Calculated results with some random noise added

ferroelectric orthorhombic HfO₂, (Ti(Hf)–Mg(Hf)) defect complex by approximate hybrid DFT (HSE06) => (−2/−3) defect level above the top of the valence band 3.95 eV
Si-I, (Nᵢ–Cᵢ) defect complex by approximate hybrid DFT (HSE06) (remark: at or just beyond a band edge in HSE06) => (+1/0) defect level above the top of the valence band -0.36 eV